These calculated values have been blurred a little, so none is exact

The C_i defect in the first coordination shell of Ti substituting for Si in 4H-SiC (space group P63mc) was studied in approximate HSE06, where its (0/-1) level measured from the valence band maximum equals 2.11 eV.